A fitted model's guesses for known or invented materials (not calculations).

[ML-r2SCAN+rVV10] rhombohedral Ni3S2(10-11)/cubic TiNiSn(110) stack, fit 2: d_min (film–substrate) = 2.27 Å
[ML-r2SCAN+rVV10] cubic LaZn(110)/orthorhombic PtSi(100) stack, fit 2: d_min (film–substrate) = 2.44 Å
[ML-r2SCAN+rVV10] trigonal MgCl2(0001)/B2 SmRh(111) stack: d_min (film–substrate) = 2.82 Å
[ML-r2SCAN+rVV10] hexagonal Si3N4(10-10)/hexagonal ZnS(0001)A [4H polytype] stack, fit 2: d_min (film–substrate) = 1.93 Å
[ML-r2SCAN+rVV10] tetragonal FeF2(101)/orthorhombic IrSi(011) stack: d_min (film–substrate) = 1.72 Å
[ML-r2SCAN+rVV10] rhombohedral ZnGeO3(0001)/hexagonal Ru(10-11) stack, fit 2: d_min (film–substrate) = 2.17 Å
[ML-r2SCAN+rVV10] MAX-phase Zr2InN(0001)/cubic CdS(110) stack: d_min (film–substrate) = 2.52 Å
[ML-r2SCAN+rVV10] Fm-3m HoS(100) on Pnma YScO3(001): d_min (film–substrate) = 2.19 Å